Crystal, Space group, System, Theory, Remark, Result
amorphous Si97Mg3 oxynitride with 23% N, -, -, ML-r2SCAN with HSE06's shift, a learned potential made the glass; this method failed a lab check, estimated Tauc gap 5.72 eV
LiZnP3O9, P2_12_12_1, (001) face, ML-DFT (r2SCAN), -, surface energy 0.67 J/m2
"Cmcm ZrGe2(010) on Fm-3m K2S(110), fit 2", -, -, ML-r2SCAN+rVV10, this method failed a lab check, work of separation 0.84 J/m²
"P-3m1 Tm2O2S(0001) on P42/mnm SnO2(100), fit 2", -, -, ML-r2SCAN+rVV10 with HSE06 band edges, 4f levels left out, valence offset (film less substrate) 1.90 eV